Estimated by a model fitted to DFT

zinc blende AlAs (F-43m), P–F defect pair (P<sub>As</sub>–F<sub>As</sub>)
functional: ML-estimated HSE06
remark: shallow levels aren't counted
(+/0) level relative to the valence band maximum: 0.89 eV

monoclinic HfO<sub>2</sub>, N–N defect pair (N<sub>i</sub>–N<sub>i</sub>)
functional: estimated HSE06
remark: shallow levels aren't counted
(0/2-) level relative to the valence band maximum: 3.18 eV

alpha-quartz GeO<sub>2</sub> (P3<sub>1</sub>21), vacancy–Cl defect pair (Va<sub>Ge</sub>–Cl<sub>O</sub>)
functional: ML-estimated HSE06
remark: shallow levels aren't counted
(+/0) level relative to the valence band maximum: 2.19 eV

cubic Y2O3 (Ia-3), Hf on Y's site next to Zn on Y's site
functional: ML-HSE06
remark: shallow levels aren't counted
(2-/3-) level relative to the valence band maximum: 5.56 eV